amorphous SiO2/HfO2 interface modified by an oxide layer of 75 at.% Mo and 25 at.% W on a cation basis by ML-r2SCAN (remark: a learned potential made the glass; this method failed a lab check; the HfO2 is largely crystalline) -> ΔVth -0.223 V
amorphous SiO2/HfO2 interface modified by an oxide layer of 50 at.% Ba and 50 at.% Ti on a cation basis by ML-r2SCAN (remark: a learned potential made the glass; this method failed a lab check; the HfO2 is largely crystalline) -> ΔVth -0.776 V
amorphous SiO2/HfO2 interface modified by an oxide layer of 75 at.% Dy and 25 at.% Sn on a cation basis by ML-r2SCAN (remark: a learned potential made the glass; this method failed a lab check; the HfO2 is largely crystalline) -> ΔVth -0.311 V
amorphous SiO2/HfO2 interface modified by an oxide layer of 50 at.% Al and 50 at.% Gd on a cation basis by ML-r2SCAN (remark: a learned potential made the glass; this method failed a lab check; the HfO2 is largely crystalline) -> ΔVth -0.207 V
amorphous SiO2/HfO2 interface modified by an oxide layer of 50 at.% Tb and 50 at.% P on a cation basis by ML-r2SCAN (remark: a learned potential made the glass; this method failed a lab check; the HfO2 is largely crystalline) -> ΔVth -0.333 V
amorphous SiO2/HfO2 interface modified by an oxide layer of 75 at.% Lu and 25 at.% La on a cation basis by ML-r2SCAN (remark: a learned potential made the glass; this method failed a lab check; the HfO2 is largely crystalline) -> ΔVth -0.348 V
amorphous SiO2/HfO2 interface modified by an oxide layer of 75 at.% V and 25 at.% Eu on a cation basis by ML-r2SCAN (remark: a learned potential made the glass; this method failed a lab check; the HfO2 is largely crystalline) -> ΔVth -0.255 V
amorphous SiO2/HfO2 interface modified by an oxide layer of 50 at.% Nb and 50 at.% Tb on a cation basis by ML-r2SCAN (remark: a learned potential made the glass; this method failed a lab check; the HfO2 is largely crystalline) -> ΔVth -0.189 V
amorphous SiO2/HfO2 interface modified by an oxide layer of 50 at.% V and 50 at.% Ra on a cation basis by ML-r2SCAN (remark: a learned potential made the glass; this method failed a lab check; the HfO2 is largely crystalline) -> ΔVth -0.778 V
amorphous SiO2/HfO2 interface modified by an oxide layer of 75 at.% Sn and 25 at.% Sm on a cation basis by ML-r2SCAN (remark: a learned potential made the glass; this method failed a lab check; the HfO2 is largely crystalline) -> ΔVth -0.137 V
amorphous SiO2/HfO2 interface modified by an oxide layer of 50 at.% Ca and 50 at.% Yb on a cation basis by ML-r2SCAN (remark: a learned potential made the glass; this method failed a lab check; the HfO2 is largely crystalline) -> ΔVth -0.602 V
GaO_x-inserted amorphous SiO2/HfO2 at a cation dose of 10.9×10¹⁴ cm⁻² by ML-r2SCAN (remark: a learned potential made the glass; this method failed a lab check; the HfO2 is largely crystalline) -> ΔVth 0.134 V
amorphous SiO2/HfO2 interface modified by an oxide layer of 75 at.% Dy and 25 at.% Pr on a cation basis by ML-r2SCAN (remark: a learned potential made the glass; this method failed a lab check; the HfO2 is largely crystalline) -> ΔVth -0.449 V
amorphous SiO2/HfO2 interface modified by an oxide layer of 50 at.% Pb and 50 at.% Ti on a cation basis by ML-r2SCAN (remark: a learned potential made the glass; this method failed a lab check; the HfO2 is largely crystalline) -> ΔVth -0.487 V
amorphous SiO2/HfO2 interface modified by an oxide layer of 75 at.% Ti and 25 at.% La on a cation basis by ML-r2SCAN (remark: a learned potential made the glass; this method failed a lab check; the HfO2 is largely crystalline) -> ΔVth -0.219 V
amorphous SiO2/HfO2 interface modified by an oxide layer of 75 at.% Sc and 25 at.% Sn on a cation basis by ML-r2SCAN (remark: a learned potential made the glass; this method failed a lab check; the HfO2 is largely crystalline) -> ΔVth -0.148 V
amorphous SiO2/HfO2 interface modified by an oxide layer of 75 at.% V and 25 at.% Yb on a cation basis by ML-r2SCAN (remark: a learned potential made the glass; this method failed a lab check; the HfO2 is largely crystalline) -> ΔVth -0.154 V
amorphous SiO2/HfO2 interface modified by an oxide layer of 75 at.% Sc and 25 at.% Lu on a cation basis by ML-r2SCAN (remark: a learned potential made the glass; this method failed a lab check; the HfO2 is largely crystalline) -> ΔVth -0.145 V
amorphous SiO2/HfO2 interface modified by an oxide layer of 50 at.% P and 50 at.% Sr on a cation basis by ML-r2SCAN (remark: a learned potential made the glass; this method failed a lab check; the HfO2 is largely crystalline) -> ΔVth -0.692 V
amorphous SiO2/HfO2 interface modified by an oxide layer of 75 at.% Tc and 25 at.% Eu on a cation basis by ML-r2SCAN (remark: a learned potential made the glass; this method failed a lab check; the HfO2 is largely crystalline) -> ΔVth -0.282 V
amorphous SiO2/HfO2 with an oxide layer of 50% W and 50% Zr by ML-r2SCAN (remark: a learned potential made the glass; this method failed a lab check; the HfO2 is largely crystalline) -> ΔVth -0.150 V
amorphous SiO2/HfO2 with a mixed-oxide dipole layer (50% P, 50% Yb, 3.6×10¹⁴ cations/cm²) by ML-r2SCAN (remark: a learned potential made the glass; this method failed a lab check; the HfO2 is largely crystalline) -> ΔVth -0.230 V
amorphous SiO2/HfO2 with an oxide layer of 75% Bi and 25% Sr by ML-r2SCAN (remark: a learned potential made the glass; this method failed a lab check; the HfO2 is largely crystalline) -> ΔVth -0.902 V
amorphous SiO2/HfO2 interface modified by an oxide layer of 50 at.% Nb and 50 at.% Ga on a cation basis by ML-r2SCAN (remark: a learned potential made the glass; this method failed a lab check; the HfO2 is largely crystalline) -> ΔVth -0.001 V
amorphous SiO2/HfO2 with an oxide layer of 75% Ce and 25% Ta by ML-r2SCAN (remark: a learned potential made the glass; this method failed a lab check; the HfO2 is largely crystalline) -> ΔVth -0.473 V
amorphous SiO2/HfO2 with an oxide layer of 50% Tc and 50% Ti by ML-r2SCAN (remark: a learned potential made the glass; this method failed a lab check; the HfO2 is largely crystalline) -> ΔVth -0.215 V
amorphous SiO2/HfO2 with a mixed-oxide dipole layer (50% Rb, 50% Sr, 10.9×10¹⁴ cations/cm²) by ML-r2SCAN (remark: a learned potential made the glass; this method failed a lab check; the HfO2 is largely crystalline) -> ΔVth -1.766 V
amorphous SiO2/HfO2 with an oxide layer of 75% Yb and 25% Pb by ML-r2SCAN (remark: a learned potential made the glass; this method failed a lab check; the HfO2 is largely crystalline) -> ΔVth -0.446 V
amorphous SiO2/HfO2 with an oxide layer of 75% Be and 25% Y by ML-r2SCAN (remark: a learned potential made the glass; this method failed a lab check; the HfO2 is largely crystalline) -> ΔVth -0.070 V
amorphous SiO2/HfO2 interface modified by an oxide layer of 75 at.% Be and 25 at.% Pr on a cation basis by ML-r2SCAN (remark: a learned potential made the glass; this method failed a lab check; the HfO2 is largely crystalline) -> ΔVth -0.154 V
amorphous SiO2/HfO2 interface modified by an oxide layer of 75 at.% Ba and 25 at.% P on a cation basis by ML-r2SCAN (remark: a learned potential made the glass; this method failed a lab check; the HfO2 is largely crystalline) -> ΔVth -1.180 V
amorphous SiO2/HfO2 interface modified by an oxide layer of 75 at.% Nd and 25 at.% P on a cation basis by ML-r2SCAN (remark: a learned potential made the glass; this method failed a lab check; the HfO2 is largely crystalline) -> ΔVth -0.491 V